InGaAs (In content 43.75%)/CdS heterojunction, strained to GaAs (001) | ML-HSE06+SOC (remark: this method failed a lab check) | valence-band offset (In₀.₄₃₇₅Ga₀.₅₆₂₅As minus CdS): 1.48 eV